Predictions of a model fitted to DFT for materials that may not exist (not calculations)

[ML-r²SCAN with HSE06 band edges] monoclinic O5 Ta2 (No. 15), interstitial H atom (H_i) (remark: further charges may be stable): transition level above valence band (+1/0) = 4.27 eV
[ML-r²SCAN+rVV10 with HSE06 band edges] hexagonal K3As (0001) on cubic TiPtSn (100), coincidence cell 2: valence offset (film less substrate) = -0.35 eV
[ML-DFT-r2SCAN] HfGa3 on H-terminated diamond(111): interface energy = 0.27 J/m²
[ML-HSE06 with spin–orbit coupling] GaAs0.0625Sb0.9375/Al0.75Ga0.25Sb heterostructure, strained to GaP (001) (remark: this method failed a lab check): hole barrier from the first layer into the second = 0.34 eV
[ML-DFT-HSE06] trigonal Ni6 O9 Sc2 (No. 162): estimated band gap = 4.80 eV
[ML-r²SCAN+rVV10] orthorhombic In1 Sc3 Se4 (No. 25), neutral In vacancy (VIn), In-rich: formation energy = -0.19 eV
[ML-DFT-r2SCAN] cubic HfP2O7 (No. 205), (100) surface, from the bulk band edges: ionization energy = 9.97 eV
[ML-r²SCAN with HSE06's shift] a-Hf0.6Al0.31Ti0.09O1.85 (remark: a learned potential made the glass; this method failed a lab check): estimated Tauc gap = 4.36 eV